Nb4InB2P [P-6m2, No. 187]; ML-r2SCAN+rVV10; TD: 522 K